Q: What does ML-HSE06 give for Cs$_4$HgZnAsP in R3m?
A: The estimated E$_g$ is 1.50 eV.